Approximate values from a learned model for real and hypothetical materials:

When the (100) surface of LuYV2O8 [I-4m2] (from the bulk band edges) is calculated with ML-HSE06, the E_vac − E_VBM is 8.77 eV.